Predictions of a model fitted to DFT for materials that may not exist (not simulated directly).

Calculations on the In0.4375Ga0.5625As0.8125P0.1875/In0.6875Al0.3125As0.5625P0.4375 interface, (001) orientation, at the in-plane lattice constant of InP with ML-HSE06+SOC (remark: this method failed a lab check) yield a valence-band offset (In0.4375Ga0.5625As0.8125P0.1875 minus In0.6875Al0.3125As0.5625P0.4375) of 0.3 eV.
With ML-HSE06+SOC, we obtain for the Al0.5Ga0.5As0.4375Sb0.5625/InAs0.625P0.1875Sb0.1875 interface, (001) orientation, at the in-plane lattice constant of GaSb (remark: this method failed a lab check) a valence-band offset (Al0.5Ga0.5As0.4375Sb0.5625 minus InAs0.625P0.1875Sb0.1875) of 0.1 eV.
Calculations on the AlAs0.75P0.25/indium arsenide interface, (001) orientation, at the in-plane lattice constant of GaAs with ML-HSE06+SOC (remark: this method failed a lab check) yield a valence-band offset (AlAs0.75P0.25 minus InAs) of -1.0 eV.
Calculations on the In0.625Ga0.375As0.75P0.25/In0.875Ga0.125As0.875Sb0.125 interface, (110) orientation, at the in-plane lattice constant of GaSb with ML-HSE06+SOC (remark: this method failed a lab check) yield a valence-band offset (In0.625Ga0.375As0.75P0.25 minus In0.875Ga0.125As0.875Sb0.125) of -0.1 eV.
With ML-HSE06+SOC, we obtain for GaAs0.0625P0.9375/AlAs0.5625P0.4375 on In0.375Ga0.625As(001) (remark: this method failed a lab check) a valence-band offset (GaAs0.0625P0.9375 minus AlAs0.5625P0.4375) of 0.5 eV.
With ML-HSE06+SOC, we obtain for the In0.5Ga0.5As/Zn0.1875Cd0.3125Mg0.5Se interface, (001) orientation, at the in-plane lattice constant of InP (remark: this method failed a lab check) a valence-band offset (In0.5Ga0.5As minus Zn0.1875Cd0.3125Mg0.5Se) of 1.3 eV.
With ML-HSE06+SOC, we obtain for In0.25Ga0.75As/GaP on GaAs(001) (remark: this method failed a lab check) a valence-band offset (In0.25Ga0.75As minus GaP) of 0.4 eV.
With ML-HSE06+SOC, we obtain for the Si0.71875Ge0.28125/Si0.46875Ge0.53125 interface, (001) orientation, at the in-plane lattice constant of Si0.5Ge0.5 (remark: this method failed a lab check) a valence-band offset (Si0.71875Ge0.28125 minus Si0.46875Ge0.53125) of -0.2 eV.
Calculations on the In0.0625Al0.9375As/In0.125Al0.875P interface, (001) orientation, at the in-plane lattice constant of GaAs with ML-HSE06+SOC (remark: this method failed a lab check) yield a valence-band offset (In0.0625Al0.9375As minus In0.125Al0.875P) of 0.4 eV.
With ML-HSE06+SOC, we obtain for the GaAs0.25Sb0.75/In0.3125Ga0.6875As0.9375P0.0625 interface, (001) orientation, at the in-plane lattice constant of AlP (remark: this method failed a lab check) a valence-band offset (GaAs0.25Sb0.75 minus In0.3125Ga0.6875As0.9375P0.0625) of 0.9 eV.
Calculations on the Si0.21875Ge0.78125/Al0.0625Ga0.9375As0.5P0.5 interface, (110) orientation, at the in-plane lattice constant of GaAs with ML-HSE06+SOC (remark: this method failed a lab check) yield a valence-band offset (Si0.21875Ge0.78125 minus Al0.0625Ga0.9375As0.5P0.5) of 0.6 eV.
Calculations on the gallium arsenide/indium arsenide interface, (001) orientation, at the in-plane lattice constant of InP with ML-HSE06+SOC (remark: this method failed a lab check) yield a valence-band offset (GaAs minus InAs) of 0.0 eV.
With ML-HSE06+SOC, we obtain for the InAs0.6875P0.3125/In0.8125Ga0.1875As interface, (001) orientation, at the in-plane lattice constant of InP (remark: this method failed a lab check) a valence-band offset (InAs0.6875P0.3125 minus In0.8125Ga0.1875As) of -0.1 eV.
Calculations on Hg0.1875Zn0.8125S0.125Te0.875/MgSe0.3125Te0.6875 on GaSb(110) with ML-HSE06+SOC (remark: this method failed a lab check) yield a valence-band offset (Hg0.1875Zn0.8125S0.125Te0.875 minus MgSe0.3125Te0.6875) of 0.8 eV.
With ML-HSE06+SOC, we obtain for the gallium arsenide/Hg0.0625Zn0.9375Se interface, (001) orientation, at the in-plane lattice constant of GaAs (remark: this method failed a lab check) a valence-band offset (GaAs minus Hg0.0625Zn0.9375Se) of 0.8 eV.
With ML-HSE06+SOC, we obtain for the In0.875Al0.125As0.125P0.875/In0.625Al0.375As interface, (001) orientation, at the in-plane lattice constant of InP (remark: this method failed a lab check) a valence-band offset (In0.875Al0.125As0.125P0.875 minus In0.625Al0.375As) of -0.3 eV.
With ML-HSE06+SOC, we obtain for the Si0.625Ge0.375/Si0.78125Ge0.21875 interface, (001) orientation, at the in-plane lattice constant of Si0.96875Sn0.03125 (remark: this method failed a lab check) a valence-band offset (Si0.625Ge0.375 minus Si0.78125Ge0.21875) of 0.2 eV.
Calculations on the In0.25Al0.1875Ga0.5625P/In0.5625Al0.4375P interface, (001) orientation, at the in-plane lattice constant of AlAs0.875Sb0.125 with ML-HSE06+SOC (remark: this method failed a lab check) yield a valence-band offset (In0.25Al0.1875Ga0.5625P minus In0.5625Al0.4375P) of 0.3 eV.
With ML-HSE06+SOC, we obtain for the GaAs0.125Sb0.875/In0.625Al0.375As interface, (001) orientation, at the in-plane lattice constant of GaSb (remark: this method failed a lab check) a valence-band offset (GaAs0.125Sb0.875 minus In0.625Al0.375As) of 0.6 eV.
Calculations on In0.3125Ga0.6875As0.6875P0.3125/AlAs0.875P0.125 on InP(001) with ML-HSE06+SOC (remark: this method failed a lab check) yield a valence-band offset (In0.3125Ga0.6875As0.6875P0.3125 minus AlAs0.875P0.125) of 0.4 eV.
Calculations on the MgSe0.75Te0.25/Al0.125Ga0.875Sb interface, (001) orientation, at the in-plane lattice constant of GaSb with ML-HSE06+SOC (remark: this method failed a lab check) yield a valence-band offset (MgSe0.75Te0.25 minus Al0.125Ga0.875Sb) of -1.9 eV.
Calculations on In0.75Al0.125Ga0.125P/In0.1875Al0.8125As on GaAs(001) with ML-HSE06+SOC (remark: this method failed a lab check) yield a valence-band offset (In0.75Al0.125Ga0.125P minus In0.1875Al0.8125As) of -0.1 eV.
Calculations on the Si0.96875Sn0.03125/germanium interface, (001) orientation, at the in-plane lattice constant of GaAs with ML-HSE06+SOC (remark: this method failed a lab check) yield a valence-band offset (Si0.96875Sn0.03125 minus Ge) of -0.6 eV.
With ML-HSE06+SOC, we obtain for the Al0.9375Ga0.0625As/AlAs0.875Sb0.125 interface, (001) orientation, at the in-plane lattice constant of AlAs (remark: this method failed a lab check) a valence-band offset (Al0.9375Ga0.0625As minus AlAs0.875Sb0.125) of -0.3 eV.